ML-DFT-r2SCAN gives Ca1 Fe4 O12 Sr5 (P2_1) a formation energy of -2.52 eV per atom.